Neural-network predictions for possibly hypothetical materials (not first-principles results):

largely disordered Al3Ti/a-HfSiO4 by ML-r2SCAN (remark: a learned potential made the glass; this method failed a lab check) → effective work function 3.9 eV
crystalline Ir3W on amorphous ZrO2 by ML-r2SCAN (remark: a learned potential made the glass; this method failed a lab check) → effective work function 4.7 eV
crystalline V3Ta/a-HfO2 by ML-r2SCAN (remark: a learned potential made the glass; this method failed a lab check) → effective work function 3.8 eV
crystalline TaTiN2/a-HfO2 by ML-r2SCAN (remark: a learned potential made the glass; this method failed a lab check) → effective work function 3.7 eV
SrNb/a-Al2O3 by ML-r2SCAN (remark: a learned potential made the glass; this method failed a lab check) → effective work function 3.3 eV
AuZr/a-SiO2 by ML-r2SCAN (remark: a learned potential made the glass; this method failed a lab check) → effective work function 3.9 eV
Mg3Pt/a-HfSiO4 by ML-r2SCAN (remark: a learned potential made the glass; this method failed a lab check) → effective work function 3.7 eV
crystalline Nb3Hf on amorphous ZrO2 with 7 O/nm² between them by ML-r2SCAN (remark: a learned potential made the glass; this method failed a lab check) → effective work function 3.7 eV
Pt3Bi/a-Al2O3, interfacial oxygen 4.5 nm⁻² by ML-r2SCAN (remark: a learned potential made the glass; this method failed a lab check) → effective work function 5.5 eV
Cd3Si on amorphous HfO2 by ML-r2SCAN (remark: a learned potential made the glass; this method failed a lab check) → effective work function 3.9 eV
crystalline Mo3Zr/a-Al2O3 by ML-r2SCAN (remark: a learned potential made the glass; this method failed a lab check) → effective work function 3.9 eV
Al3Pt on amorphous SiO2 by ML-r2SCAN (remark: a learned potential made the glass; this method failed a lab check) → effective work function 3.9 eV
BaTl on amorphous Al2O3 by ML-r2SCAN (remark: a learned potential made the glass; this method failed a lab check) → effective work function 3.3 eV
crystalline Ta3NbC4/a-ZrO2 by ML-r2SCAN (remark: a learned potential made the glass; this method failed a lab check) → effective work function 3.9 eV
Ti3Sc/a-HfO2 by ML-r2SCAN (remark: a learned potential made the glass; this method failed a lab check) → effective work function 3.4 eV
NbAl on amorphous Al2O3 by ML-r2SCAN (remark: a learned potential made the glass; this method failed a lab check) → effective work function 3.8 eV
ReTi/a-Al2O3, interfacial oxygen 2 nm⁻² by ML-r2SCAN (remark: a learned potential made the glass; this method failed a lab check) → effective work function 3.9 eV
BeTa/a-ZrO2 by ML-r2SCAN (remark: a learned potential made the glass; this method failed a lab check) → effective work function 3.9 eV
Ru3V/a-ZrO2 by ML-r2SCAN (remark: a learned potential made the glass; this method failed a lab check) → effective work function 4.3 eV
Al3Cd/a-HfO2 by ML-r2SCAN (remark: a learned potential made the glass; this method failed a lab check) → effective work function 3.4 eV
crystalline Ru3Pt on amorphous ZrO2 by ML-r2SCAN (remark: a learned potential made the glass; this method failed a lab check) → effective work function 4.7 eV
PtTi on amorphous HfO2 with 4.5 O/nm² between them by ML-r2SCAN (remark: a learned potential made the glass; this method failed a lab check) → effective work function 4.1 eV
largely disordered BeZr/a-HfO2 by ML-r2SCAN (remark: a learned potential made the glass; this method failed a lab check) → effective work function 3.5 eV
Hf3Cr/a-SiO2 by ML-r2SCAN (remark: a learned potential made the glass; this method failed a lab check) → effective work function 3.6 eV